Machine-learning estimates, not calculations

* TiSi (210) (Pnma)/Zr (101̄0) (P6₃/mmc) stack: surrogate r2SCAN+rVV10 work of separation 3.66 J/m²